Compound; Symmetry; System; Method; Remark; Result
Pt(001) on LaAlO3(10−14) (rhombohedral perovskite structure); -; -; ML-r2SCAN+rVV10 with HSE06 band edges; -; Φ_Bn 2.37 eV
Sn2TeRh2Se; Pbca; (101) surface, from the bulk band edges; ML-HSE06; -; ionization potential 4.90 eV
β-Al0.25In0.25Ga1.5O3/β-Al1.25In0.5Ga0.25O3 on β-Ga2O3(010); -; -; an ML model of a dielectric-dependent hybrid+SOC; this method failed a lab check; electron barrier from β-Al₀.₂₅In₀.₂₅Ga₁.₅O₃ into β-Al₁.₂₅In₀.₅Ga₀.₂₅O₃ 0.41 eV
CoRu₃Ga₄; No. 123; -; ML-r2SCAN, quasi-harmonic to first order; -; average linear CTE at 300 K (r2SCAN) 9.8 ×10⁻⁶ K⁻¹
chlorine in silver at 600 K; -; -; ML-r2SCAN; -; Gibbs energy of GB segregation -0.49 eV
Ru(0001) on PbWO₄(001) (scheelite structure); -; -; ML-r2SCAN+rVV10; this method failed a lab check; work of separation (WoS) 1.10 J/m^2
cubic LaPt₂(111) contact to tetragonal CuPN₂(100); -; -; ML-r2SCAN+rVV10 with HSE06 band edges; this method failed a lab check; Φ_Bn 2.20 eV
TiNiPt₆; No. 123; (111) surface; ML-r2SCAN; -; workfunction 4.90 eV
BaSm₂(TeO₃)₄; No. 2; -; ML-r2SCANh; without LO-TO splitting; highest Γ-point phonon frequency 816 cm⁻¹
monolayer BiOI on RuAl(110); -; -; ML-r2SCAN+rVV10; -; unrelaxed work of separation W_sep 0.70 J/m^2
Ca8N4Se; F-43m; -; ML-r2SCAN; -; hole mass 2.29 m₀
Cs₄KH₃F₂; No. 71; (112) surface, from the bulk band edges; ML-HSE06; -; ionization potential 3.57 eV